ML-r2SCAN gives Hf6CoGa2 (P-62m, hexagonal) a formation energy with spin-orbit coupling of -0.39 eV/atom.